compound & symmetry & case & functional & remark & result \\
\hline
CsCd4Fe5S12 & P1 & - & ML-r2SCAN+rVV10 & - & highest longitudinal phonon frequency at gamma 387 cm-1 \\
YZn8Ni4 & P21/c, #14 & - & ML-r2SCAN meta-GGA & - & interband ε2 (5 eV) 6.43 \\
Cs2RbBeF6 & P-1, #2 & - & ML-r2SCAN+U shifted to the HSE06 gap & - & refractive index at long wavelengths 1.547 \\
Sr2(CN2)Cl2 & Pbam, #55 & - & ML-r2SCAN meta-GGA & - & vibrational free energy (50 K) 66.1 meV/atom \\
BaBeO2 & Pna21, #33 & at 300 K & ML-r2SCAN meta-GGA & - & median lifetime (heat carriers) 7.8 ps \\
Pd8Si2P & C2/m, #12 & - & ML-r2SCAN meta-GGA & - & interband ε2 (0.75 eV) 34.2 \\
Sr2AuCa2 & C2/m, #12 & - & ML-r2SCAN meta-GGA & - & highest plasma frequency 2.95 eV \\
Pm-3m LuPd(100) on Fm-3m CaS(100) & - & - & ML-r2SCAN+rVV10 & - & shortest distance across 2.68 Å \\
SrCuSeF(102) slab & P4/nmm, #129 & - & ML-r2SCAN meta-GGA & - & tensile surface stress averaged over directions 0.88 N/m \\
RuRhPdPt & P4mm, #99 & - & ML-r2SCAN meta-GGA & - & states at Fermi level 0.99 per eV per atom \\
Co3Al5 & C2/c & - & ML-r2SCAN meta-GGA & - & mean interband ε2 from 800 to 2500 nm 29.1 \\
Zn3MnF8 & Cm & - & ML-r2SCAN+U & - & highest phonon frequency 571 cm-1 \\
Ba8AuFe2 & P4/nmm, #129 & - & ML-r2SCAN+rVV10 & - & estimated band gap with spin-orbit coupling 0.00 eV \\
Al9CoNi2P3O21 & I-42m, #121 & - & ML-r2SCAN+U & - & Young's modulus 258 GPa \\
ZnNpO2(TeO3)2 & P-1, #2 & - & ML-r2SCAN+rVV10 & - & electron mass (along c) 4.3 m_e \\
GaBAs2 & I-42d & - & ML-r2SCAN+rVV10 & - & volume 17.7 Å³/atom \\
BaB2C2 & I4/mcm, #140 & - & ML-r2SCAN + SOC & - & conduction spin splitting coefficient α 0.0000 eV Å \\
Ca2LaInSb & P4/mmm, #123 & - & ML-r2SCAN+rVV10 & - & reflectance (633 nm) 40.4 % \\
CuTi2Se4 & P2/m, #10 & - & ML-r2SCAN meta-GGA & - & elastic constant (C33) 111 GPa \\
ScTiCu4GaAl & P4/mmm, #123 & - & ML-r2SCAN meta-GGA & - & cohesive energy 4.19 eV/atom \\
Na2NiS2 & Cmc21 & S vacancy, in the growth that favours it most & ML-r2SCAN+rVV10 with HSE06 band edges & further charges may be stable & formation energy with Fermi level at valence band top (charge 0) 1.78 eV \\
KAsF6 (potassium hexafluoroarsenate) & R-3m, #166 & O substituting for F, in the growth that favours it most & ML-r2SCAN with HSE06 band edges & further charges may be stable & formation energy with Fermi level at valence band top (charge 0) 1.83 eV \\
Mg(SCN)2·4H2O & P21/c, #14 & - & ML-r2SCAN+rVV10 & - & elastic constant (C33) 43 GPa \\
SrCo(SO4)2 & R-3, #148 & - & ML-r2SCAN+U shifted to the HSE06 gap & - & onset of direct absorption at 1 per μm 5.64 eV \\